Surrogate-model predictions

zinc-blende GaAs in F-43m, Ag on Ga's site next to a vacancy of Ga | ML-estimated HSE (remark: shallow levels aren't counted) | (2−/−) defect level above the top of the valence band 0.63 eV
monoclinic HfO2 in P21/c, P on O's site next to W on Hf's site | surrogate HSE | pairing energy (P_{O}^{5+} + W_{Hf}^{2+} → (P_{O}-W_{Hf})^{7+}, positive = bound) -1.43 eV
β-Ga2O3 in C2/m, monoclinic, complex of a vanadium interstitial defect and a Co interstitial defect | ML-predicted HSE | pairing energy (Co_{i}^{2+} + vanadium_{i}^{3+} → (Co_{i}-vanadium_{i})^{5+}, positive = bound) -1.57 eV
4H-SiC in P63mc, Be on Si's site next to Pt on Si's site | ML-HSE | pairing energy (Be_{Si}^{2-} + Pt_{Si}^{0} → (Be_{Si}-Pt_{Si})^{2-}, positive = bound) 0.33 eV
theta-Al2O3, Ga_{Al}–C_{O} center | surrogate HSE | pairing energy (neutral defects, positive = bound) 0.15 eV
cubic O3Y2, Li_{Y}–Al_{Y} center | ML-predicted HSE | pairing energy (Al_{Y}^{0} + Li_{Y}^{2-} → (Al_{Y}-Li_{Y})^{2-}, positive = bound) 0.34 eV
α-quartz O2Si in P3_221, trigonal, Fe_{i}–Al_{Si} center | ML-HSE | pairing energy (Al_{Si}^{-} + Fe_{i}^{+} → (Al_{Si}-Fe_{i})^{0}, positive = bound) 1.38 eV
monoclinic ordered Hf0.5Zr0.5O2 in Pc, monoclinic, K_{Zr}–F_{O} center, ordered mixed crystal | ML-estimated HSE (remark: shallow levels aren't counted) | (2−/0) defect level above the top of the valence band 1.62 eV
h-BN in P6_3/mmc, hexagonal, Cu_{i}–As_{B} center | ML-HSE | pairing energy (neutral defects, positive = bound) 1.93 eV
ZB InP, Ti_{In}–Mg_{In} center | ML-HSE | pairing energy (Mg_{In}^{-} + Ti_{In}^{0} → (Mg_{In}-Ti_{In})^{-}, positive = bound) 0.02 eV
ordered zinc blende Si0.5Ge0.5, migration of the Be interstitial, charge state 0 | ML-estimated r²SCAN | migration barrier 0.71 eV
wurtzite AlN in P63mc, interstitial Be next to interstitial Ni | estimated HSE (remark: shallow levels aren't counted) | (3+/4+) defect level below the bottom of the conduction band 5.2 eV
cubic CaF2 in Fm-3m, cubic, P_{Ca}–Mg_{Ca} center | estimated HSE | pairing energy (Mg_{Ca}^{0} + P_{Ca}^{-} → (Mg_{Ca}-P_{Ca})^{-}, positive = bound) 0.42 eV
monoclinic O2Zr in P2_1/c, monoclinic, Ba_{Zr}–B_{Zr} center | ML-estimated HSE | pairing energy (neutral defects, positive = bound) 2.14 eV
diamond-cubic Ge, Mg_{Ge}–B_{Ge} center | ML-estimated HSE | pairing energy (neutral defects, positive = bound) -0.39 eV
wurtzite GaN in P6_3mc, hexagonal, W_{Ga}–Hf_{Ga} center | estimated HSE (remark: shallow levels aren't counted) | (+/2+) defect level below the bottom of the conduction band 0.78 eV
rutile O2Ti, migration of the F_{O}–V_{O} pair, charge state +1 | ML-predicted HSE | migration barrier 1.94 eV
zinc blende AlAs, Se_{As}–S_{As} center | ML-estimated HSE | pairing energy (neutral defects, positive = bound) 0.09 eV
2H-MoS2, Sn_{Mo}–Mg_{Mo} center | ML-HSE (remark: shallow levels aren't counted) | (2−/−) defect level above the top of the valence band 0.58 eV
fluorite CeO2, Te_{O}–Li_{Ce} center | estimated HSE (remark: shallow levels aren't counted) | (+/3+) defect level above the top of the valence band 1.47 eV
bixbyite In2O3, Ba_{In}–Ag_{In} center | estimated HSE | pairing energy (Ag_{In}^{0} + Ba_{In}^{-} → (Ag_{In}-Ba_{In})^{-}, positive = bound) 0.54 eV
CuAu-I ordered InGaAs2 in P-4m2, Re on Ga's site next to Ta on Ga's site, an ordered alloy | ML-predicted HSE | pairing energy (Fermi energy at the conduction band edge, positive = bound) 0.3 eV
tetragonal SrTiO3 in I4/mcm, As on O's site next to B on Sr's site | surrogate HSE | pairing energy (neutral defects, positive = bound) 2.55 eV
rutile GeO2, Te_{O}–Sb_{Ge} center | estimated HSE | pairing energy (Sb_{Ge}^{+} + Te_{O}^{0} → (Sb_{Ge}-Te_{O})^{+}, positive = bound) -0.03 eV